Estimated by a model fitted to DFT

Crystal & Method & W_sep [J/m2] \\
\hline
BaNbO3(100)/Pd3Sn(100) junction & ML-estimated r²SCAN+rVV10 & 2.7 \\
IrGe4(10-10)/MoSi2(001) junction & ML-estimated r²SCAN+rVV10 & 2.4 \\